Approximate values from a learned model for possibly hypothetical materials (not calculations)

Task: estimate the ML model of a dielectric-dependent hybrid + spin-orbit coupling result for the junction between PbHf$_{x}$Sn$_{1-x}$O$_{3}$ (x = 0.25) and NaNb$_{x}$Sb$_{1-x}$O$_{3}$ (x = 0.75) grown on SrTiO$_{3}$(001) (remark: this method failed a lab check).
Answer: hole barrier from PbHf$_{0.25}$Sn$_{0.75}$O$_{3}$ into NaNb$_{0.75}$Sb$_{0.25}$O$_{3}$ 0.95 eV

Task: estimate the ML model of a dielectric-dependent hybrid + spin-orbit coupling result for the junction between Ca$_{x}$Pb$_{1-x}$SnO$_{3}$ (x = 0.5) and lanthanum aluminate grown on LaAlO$_{3}$(001) (remark: this method failed a lab check).
Answer: hole barrier from Ca$_{0.5}$Pb$_{0.5}$SnO$_{3}$ into LaAlO$_{3}$ 1.09 eV